Estimates, from a fitted model

For each compound: ML-estimated Debye temperature [kelvins]; ML-estimated formation enthalpy per atom [eV/atom]; ML-estimated melting temperature T_m [kelvin]; ML-estimated modulus of elasticity [GPa]
TaNi₅ (P6/mmm, no. 191): 407 -0.25 1725 270
Ti0.7Al1.3 (P4/mmm): 621 -0.42 1746 190
EuAs₂Ir₂: 207 -0.77 1738 110
MoPdGa: 345 -0.31 1527 200
CeNi2P2: 376 -1.05 1772 190
Pd₂Rh₂Pb₃: 194 -0.26 1118 100
ZrGa₂Pt₂: 226 -0.90 1553 120
Na₂TiO₃: 469 -2.68 1273 90
HoAu₀.₅₆Cu₀.₄₄As: 259 -0.96 1673 120
Mo₃W₂Si₃: 510 -0.33 2427 350
SrPIr3: 229 -0.56 1915 190
SrGaGe₃: 265 -0.37 938 71
CoSnRh: 297 -0.25 1356 170
Pt₀.₉₇Pd₀.₀₃Mo₂Si₂C: 377 -0.35 1784 260
Cr₄Re₂Te₈: 172 -0.27 1231 55
Eu₅In₄Bi₅ (P4nc, no. 104): 144 -0.77 1096 49